Machine-learning estimates, not calculations

compound, functional, remark, separation work [J m-2]
AuCu3-type TmIn3 (110)/marcasite-type CuSe2 (101) stack, ML-r2SCAN+rVV10, -, 1.77
hexagonal Nb5N6 (10-12)/brownmillerite-type Ca2Al2O5 (010) stack, ML-r2SCAN+rVV10, this method failed a lab check: work of separation, 2.29